| formula | space group | case | theory | remark | result |
|---|---|---|---|---|---|
| YLaO$_{2}$Se | Cmc2$_{1}$ | point defect $\mathrm{V_{Se}}$ | ML-r2SCAN with HSE06 band edges | further charges may be stable | transition level above valence band (+1/0) 2.73 eV |
| lanthanum manganese palladium germanide La$_{2}$MnPd$_{3}$Ge$_{4}$ | P$\bar{4}$m2 | Mn–Pd exchange defect, charge: 0 | ML-DFT-r2SCAN | - | energy to exchange two nearby atoms 0.15 eV |
| Yb-Cu-In compound YbCu$_{4}$In | P4mm | - | ML-DFT-r2SCAN | - | resistivity at 300 K 12.0 μΩ cm |
| rubidium rhodium oxide RbRhO$_{2}$ | R$\bar{3}$m | - | ML-DFT-r2SCAN | - | hole mass 3.7 m_e |
| BeIn on amorphous ZrO2 | - | - | ML-DFT-r2SCAN | a learned potential made the glass | unrelaxed work of separation 1.99 J/m² |
| hafnium sulfide HfS$_{2}$ | R$\bar{3}$m | point defect $\mathrm{F_{S}}$ | ML-r2SCAN+rVV10 with HSE06 band edges | further charges may be stable | transition level above valence band (0/-1) 1.99 eV |
| YHfNi2Al4 | Amm2 | (013) surface | ML-RPBE | - | adsorption energy of OH by RPBE -1.83 eV |
| Rb2U3O8(TeO3)2 | P-1 | (11-1) surface | ML-DFT-r2SCAN | - | ionization potential 6.26 eV |
| chromium molybdenum oxide CrMoO$_{5}$ | P4/n | at T = 300 K | ML-r2SCAN+U+rVV10 | - | isotopically pure lattice thermal conductivity 5.7 W/(m K) |
| RuB$_{2}$/ZnO(000$\bar{1}$) Schottky junction | - | - | ML-r2SCAN with HSE06 band edges | this method failed a lab check | electron barrier -0.01 eV |
| Ga$_{4}$SbSe$_{3}$ | F222 | - | ML-r2SCAN+rVV10 | - | estimated band gap 0.00 eV |
| cubic MgAu(111) contact on orthorhombic ScAlO$_{3}$(110) | - | - | ML-r2SCAN+rVV10 with HSE06 band edges | this method failed a lab check | electron barrier 2.30 eV |
| lanthanum scandium selenide LaSc$_{3}$Se$_{6}$ | P2$_{1}$/m | $\mathrm{Se_{i}}$ migration, path: the easiest | ML-HSE06 on a learned potential's paths | - | migration barrier 0.42 eV |
| In$_{0.6875}$Al$_{0.0625}$Ga$_{0.25}$P/Al$_{0.8125}$Ga$_{0.1875}$As$_{0.75}$Sb$_{0.25}$ heterostructure, strained to InP (001) | - | - | ML-HSE06 + SOC | this method failed a lab check | hole barrier from the first layer into the second -0.30 eV |
| zirconium scandium nitride Zr$_{4}$ScN$_{6}$ | C2/m | (0 0 1) surface plane | ML-r2SCAN+rVV10 | - | work function 3.71 eV |
| R3m NiS(10-11) on F-43m AlSb(111)B, fit 2 | - | - | ML-r2SCAN+rVV10 | this method failed a lab check | work of separation 1.33 J/m² |
| AgC$_{3}$ON$_{3}$ | Pbca | - | ML-r2SCAN, averaged at 300 K, over all directions | - | mean hole mass 4.0 mₑ |
| hexagonal WS$_{2}$(0001) deposited on tetragonal CdAs$_{2}$(100) | - | - | ML-r2SCAN+rVV10 with HSE06 band edges | - | valence offset (film less substrate) -0.71 eV |
| RbRe$_{8}$Te$_{8}$Se$_{8}$Br$_{31}$ | P1 | - | ML-HSE06+D3 | - | estimated band gap 1.99 eV |
| fcc Ni(111) contact on monoclinic Y$_{2}$GeO$_{5}$(20$\bar{1}$) | - | - | ML-r2SCAN+rVV10 with HSE06 band edges | this method failed a lab check | electron barrier 2.03 eV |
| Al0.125Ga0.875As0.1875Sb0.8125/In0.25Al0.75As0.6875Sb0.3125 on InP(001) | - | - | ML-HSE06 + SOC | this method failed a lab check | electron barrier from the first layer into the second 0.11 eV |
| AlB2-type YSi$_{2}$(10$\bar{1}$0) grown on monoclinic BiVO$_{4}$(010) | - | - | ML-r2SCAN+rVV10 | this method failed a lab check | work of separation 1.02 J/m² |
| beryllium gallium antimonide BeGaSb$_{2}$ | I$\bar{4}$2d | - | ML-r2SCAN+rVV10 | - | plasma frequency 4.07 eV |
| Mo2VB2 | P4/mbm | (310) surface | ML-DFT-r2SCAN | - | work function 4.44 eV |